SrAgHfF₇ in Pnma | ML-r2SCAN shifted to the HSE06 gap | index of refraction at 589 nm 1.57